Estimates from a network trained on simulations for materials that may not exist (not first-principles results):

Formula & Space group & Case & Theory & Remark & Result \\
\hline
titanite-type AlCaSiO$_{4}$F & - & Y$_{Ca}$ center, at the defect's most favorable μ limit & ML-r²SCAN with HSE06 band edges & further charges may be stable & formation energy with Fermi level in mid gap -0.29 eV \\
Pt$_{4}$Pd$_{2}$Ir$_{2}$CuFe$_{3}$ & P2/c & - & ML-r2SCAN meta-GGA & - & plasma frequency 3.63 eV \\
Ru$_{3}$OsSrBa$_{3}$K$_{8}$O$_{24}$(116) surface & I$\bar{4}$m2 & from the bulk band edges & ML-HSE06 hybrid DFT & - & ionization energy 5.03 eV \\
a-Ti$_{0.52}$Hf$_{0.48}$O$_{0.8}$N$_{0.8}$ & - & - & ML-r²SCAN with HSE06's shift & a learned potential made the glass; this method failed a lab check & estimated Tauc gap 2.99 eV \\
In$_{0.5}$Ga$_{0.5}$As$_{0.9375}$Sb$_{0.0625}$/Al$_{0.9375}$Ga$_{0.0625}$As$_{0.0625}$P$_{0.9375}$ heterojunction on a (001) GaAs substrate & - & - & ML-HSE06 with spin–orbit coupling & this method failed a lab check & hole barrier from the first layer into the second 1.12 eV \\
Ga$_{2}$Cu$_{2}$Te$_{3}$S & C2 & Mo$_{Cu}$ center & an ML model of the study of a defect (r²SCAN+rVV10, against HSE06's band edges) & further charges may be stable & defect's formation energy in mid-gap, under the growth that favours it 3.45 eV \\
La$_{4}$SrBaTe$_{4}$S$_{4}$(111) surface & Fm$\bar{3}$ & - & ML-r²SCAN+rVV10 & - & ionization energy 4.94 eV \\
SmBiTe & P4/nmm & neutral Sm vacancy, Sm-rich & ML-r²SCAN+rVV10 & - & defect formation energy 5.45 eV \\
silicon triboride & Imma & F$_{i}$ center & an ML model of the study of a defect (r²SCAN, against HSE06's band edges) & further charges may be stable & defect's formation energy in mid-gap, under the growth that favours it 2.01 eV \\
La10Ca7O22 & Cmmm & (010) surface & ML-r²SCAN+U+rVV10 & - & surface energy 0.94 J/m2 \\
C5H12ClNO & C2 & - & ML-r2SCAN meta-GGA & without LO-TO splitting & top optical phonon 3340 cm-1 \\
SnInCuS$_{4}$ & Imma & Va$_{Sn}^{×}$ center, Sn-rich limit & ML-r²SCAN+rVV10 & - & defect formation energy 3.89 eV \\
Al$_{2}$SrTe$_{4}$ & P4/nbm & - & ML-r²SCAN+rVV10 & - & shear modulus 17.8 GPa \\
TaVRu & P4/nmm & (001) surface & ML-r2SCAN meta-GGA & - & work function 3.73 eV \\
spinel Cr$_{2}$CuSe$_{4}$(100) surface & - & - & an ML model of the study of adsorption in HSE06+D4 (starting from r²SCAN's structures) & - & adsorption energy of OH by HSE06+D4 0.39 eV \\
YNaSi$_{2}$O & R$\bar{3}$m & Si diffusing interstitially, ion charge: 2, path: the easiest & ML-r²SCAN on a learned potential's paths & - & migration barrier 0.64 eV \\